Estimates, from a fitted model

# ML-estimated band gap [eV]; ML-estimated nanoindentation hardness [GPa]; ML-estimated heat of formation [eV/atom]; ML-estimated melting temperature [kelvins]
InBi2Se4I: 1.09, 0.92, -0.42, 1000
cadmium lanthanum iodide (CdLa3I11): 3.22, 0.92, -1.5, 880
Ge0.39Sn0.61Bi2Te4: 0.19, 0.63, -0.24, 820
Sr3MgSb2O9: 4.34, 8.7, -2.7, 2000
Rb2Ga2Se5: 2.13, 1.27, -1.0, 930
lanthanum iron nickel oxide (La2FeNiO6): 1.01, 8.0, -2.7, 1900
Ba2YTa0.3Nb0.7O6: 3.85, 7.2, -3.4, 2600
KNa6AsS8O29: 5.32, 1.95, -1.8, 750
Sr12Y14O33: 5.55, 6.8, -3.6, 2400
Ge0.2Sn0.8Se: 0.90, 0.92, -0.41, 900
chromium holmium chloride (Cr0.92Ho0.08Cl3): 2.30, 2.16, -1.5, 830
aluminum silver selenide (Al1.8Ag0.2Se2.85): 2.87, 3.01, -1.0, 1400
Cd4Cl6Se: 3.72, 0.65, -1.2, 870
C5S3ClO5: 3.86, 1.75, -0.52, 380
Mn0.06TePb0.94: 0.37, 0.414, -0.36, 1200
Sr2Zn0.4MoNi0.6O6: 2.32, 7.8, -2.5, 1800
cesium cadmium gallium selenide (CsCdGaSe3) (Cmcm, orthorhombic): 2.54, 1.39, -1.0, 1100
K2Te0.97S0.03O3: 4.00, 1.54, -1.7, 1000
magnesium zinc oxide (Mg0.34Zn0.66O): 4.01, 5.6, -2.2, 2100
titanium thallium oxide (Ti2Tl2O5) (Pnna, orthorhombic): 2.94, 3.10, -2.4, 1200
indium gallium telluride (InGaTe3): 1.06, 2.07, -0.48, 960
CsPbBr0.65Cl2.35: 2.82, 0.446, -1.6, 800
Ba5In4Si0.6Sb5.4: 0.38, 2.15, -0.8, 1200
Si2.4Ge0.6N4 (P31c, trigonal): 5.21, 24.6, -1.1, 2000
cesium scandium sulfide (CsScS2): 3.18, 2.47, -2.0, 1700
CsMnAs0.08P0.92 (P4/nmm, tetragonal): 1.10, 2.47, -0.61, 1200
FeNi0.95Mg0.05O6: 1.28, 4.38, -0.8, 680
potassium sodium cadmium arsenide (K3.88Na0.12CdAs2): 1.19, 1.07, -0.50, 950
Li3WClO4: 5.19, 2.54, -2.3, 1100
Cd2Cu4Ge2PtS10: 1.75, 2.96, -0.50, 1200
sodium tin mercury selenide (Na2Sn2Hg3Se8): 1.81, 1.03, -0.53, 820
Si0.92Sn0.08: 0.89, 8.5, -0.01, 1400